Machine-learning estimates, not calculations

{"compound": "Re(10-10) [P63/mmc]/Nb3Ge(111) [Pm-3n] interface", "method": "ML-predicted r²SCAN+rVV10", "work of separation [J/m2]": 4.57}
{"compound": "Pm-3m TlBr(100) on Fm-3m BaTe(100)", "method": "ML-predicted r²SCAN+rVV10", "work of separation [J/m2]": 0.29}
{"compound": "ZrSi2(021) [Cmcm]/ZrRu(110) [Pm-3m] interface", "method": "ML-predicted r²SCAN+rVV10", "work of separation [J/m2]": 3.57}
{"compound": "Cmcm ZrTe5(010) on Fm-3m CaF2(111)", "method": "ML-predicted r²SCAN+rVV10", "remark": "this method failed a lab check: work of separation", "work of separation [J/m2]": 0.18}
{"compound": "CoGe(001) [C2/m]/K(100) [Im-3m] interface", "method": "ML-predicted r²SCAN+rVV10", "work of separation [J/m2]": 1.16}
{"compound": "CaF2(110) [Fm-3m]/NdAlO3(10-11) [R-3c] interface", "method": "ML-predicted r²SCAN+rVV10", "work of separation [J/m2]": 1.14}
{"compound": "PdSi(101) [Pnma]/MgAg(100) [Pm-3m] interface", "method": "ML-predicted r²SCAN+rVV10", "work of separation [J/m2]": 2.32}
{"compound": "TaO2(110) [P42/mnm]/Nb21S8(100) [I4/m] interface", "method": "ML-predicted r²SCAN+rVV10", "work of separation [J/m2]": 1.76}